# Neural-network predictions for materials that may not exist

[ML-r2SCAN] VBeSi [Pnma], (100) surface plane: surface energy σ = 2.20 J m⁻²
[ML-r2SCAN+rVV10] Ni4Bi3Te [I4/mmm], (001) surface plane: surface energy σ = 0.35 J m⁻²